Neural-network predictions for materials that may not exist (not calculations):

At the ML-r²SCAN+rVV10 level, Pm-3m AuZn(110) on Cmc21 Zn2PN3(100) (remark: this method failed a lab check) shows an interfacial work of separation of 1.39 J/m^2.
According to ML-r²SCAN, a-Se49As41Ge10 (remark: a learned potential made the glass) has a static relative permittivity εr of 10.8.